Neither calculated nor measured, every value below is a machine-learned model's estimate of what the named method would find. Some random noise has been added.

Entry for a single Sn atom replacing Ge immediately neighbouring interstitial Zn in germanium: estimated HSE06 binding energy (neutral pair relative to its separate neutral parts, positive if bound) = 0.6 eV.
At the estimated HSE06 level, the incremental binding energy (separate cluster and interstitial minus the combined complex, all neutral) for a single Zn interstitial added to a cluster of one Al substituted next to a vacancy in Si (Fd-3m) is about 4.0 eV.
As for interstitial Pt immediately neighbouring Na on the Si sublattice in silicon, the association energy (energy released on pairing, with all species neutral) with estimated HSE06 comes out at 2.8 eV.
Here the neutral-state binding energy for P substituting for Si and Cr on the Ge sublattice side by side in SiGe, ordered as zinc blende (the real alloy is random) is given by estimated HSE06 as 1.9 eV.
The defect-pair binding energy obtained with estimated HSE06 for the nearest-neighbour pair of the Fe interstitial and an interstitial Hf atom in SiGe, ordered as zinc blende (the real alloy is random) (remark: all defects neutral) is about 1.19 eV.
This section concerns W substituting for Ge and vanadium occupying one Ge site in adjacent positions in the SiGe (F-43m) lattice, whose complex binding energy (sum of the two neutral formation energies minus that of the neutral pair) in estimated HSE06 is 1.3 eV.
With estimated HSE06, the binding energy for the O interstitial in the first coordination shell of Sc substituting for Si in SiGe, ordered as zinc blende (the real alloy is random) (remark: all defects neutral) is about 0.9 eV.
